Approximate values: calculated results with some random noise added.

We report the approximate DFT-r2SCAN E(impurity in Ge) − E(impurity in Si) for the Ge/Si(001) heterojunction with F incorporated interstitially at the interface (1.69·10¹⁴ at./cm²) as about -0.2 eV.
We report the approximate DFT-HSE06 energy to move the dopant from the silicon interior to the Si0.5Ge0.5 interior for Cu in an interfacial interstitial site of the Si0.5Ge0.5/Si(111) heterostructure (1.95·10¹⁴ at./cm²) (remark: another sort of site lies lower; the alloy is an ordered stand-in) as about 0.2 eV.
Approximate DFT-HSE06 | Se in place of Ge or Si at the interface of Si on Si0.75Ge0.25(001) (1.66×10¹⁴ per cm²) (remark: the alloy is an ordered stand-in) | dopant energy in bulk Si relative to bulk Si0.75Ge0.25 | about 0.05 eV
Q: What is the approximate DFT-HSE06 ΔE for solute transfer (bulk GaAs → bulk Al0.5Ga0.5As) for Ge in place of Al or Ga at the interface of Al0.5Ga0.5As on GaAs(001) (1.56×10¹⁴ per cm²)? A: about 0.04 eV.
Using approximate DFT-HSE06, we find that the energy to move the dopant from the silicon interior to the Si0.5Ge0.5 interior for magnesium substituted for germanium or silicon at the interface of Si0.5Ge0.5 grown on Si(001) (1.69·10¹⁴ at./cm²) (remark: the alloy is an ordered stand-in) is about -0.64 eV.
In the case of the Ge/Si(110) heterostructure with an interfacial Ge or Si atom replaced by Zn (1.59·10¹⁴ at./cm²), the E(impurity in Ge) − E(impurity in Si) from approximate DFT-r2SCAN is about -0.93 eV.
We report the approximate DFT-r2SCAN ΔE for solute transfer (bulk GaAs → bulk In0.5Ga0.5P) for a substitutional C impurity (As or P site) at the In0.5Ga0.5P/GaAs(001) interface (1.56·10¹⁴ at./cm²) as 0.2 eV.
As for Br as an interstitial at the interface of Si0.5Ge0.5 on Ge(001) (1.55×10¹⁴ per cm²) (remark: the alloy is an ordered stand-in), the energy to move the dopant from the germanium interior to the Si0.5Ge0.5 interior with approximate DFT-r2SCAN comes out at -0.01 eV.
For Fe in place of Al, Ga or In at the interface of In0.5Al0.5As on In0.5Ga0.5As(001) (1.44×10¹⁴ per cm²), approximate DFT-HSE06 gives the ΔE for solute transfer (bulk In0.5Ga0.5As → bulk In0.5Al0.5As) as about 0.0 eV.
The approximate DFT-r2SCAN prediction for the ΔE for solute transfer (bulk InP → bulk In0.5Al0.5As) of S in place of As or P at the interface of In0.5Al0.5As on InP(001) (1.43×10¹⁴ per cm²) is 0.06 eV.
Here the E(impurity in Ge) − E(impurity in Si) for the Ge/Si(001) heterostructure with an interfacial Ge or Si atom replaced by C (1.69·10¹⁴ at./cm²) is given by approximate DFT-r2SCAN as 0.4 eV.
Approximate DFT-HSE06 predicts the ΔE for solute transfer (bulk In0.5Ga0.5As → bulk In0.5Al0.5As) for an interfacial Si impurity occupying the Al, Ga or In site in the In0.5Al0.5As-on-In0.5Ga0.5As(001) heterostructure (1.44·10¹⁴ at./cm²) to be 0.1 eV.
The approximate DFT-r2SCAN functional places the ΔE for solute transfer (bulk InP → bulk In0.5Ga0.5As) for an interstitial copper atom at the interface of In0.5Ga0.5As grown on (001)-oriented InP (1.43·10¹⁴ at./cm²) at about -0.1 eV.
Using approximate DFT-r2SCAN, we find that the ΔE for solute transfer (bulk GaAs → bulk In0.25Ga0.75As) for Bi in place of As at the interface of In0.25Ga0.75As on GaAs(001) (1.56×10¹⁴ per cm²) is 0.0 eV.
Our approximate DFT-HSE06 estimate of the ΔE for solute transfer (bulk GaAs → bulk Al0.25Ga0.75As) for Mg in place of Al or Ga at the interface of Al0.25Ga0.75As on GaAs(001) (1.56×10¹⁴ per cm²) is -0.01 eV.
